## SrVCuPO7 (P21/c)
ML-r2SCAN and HSE06 results
electronic polarizability volume: 13.8 Å³ per formula unit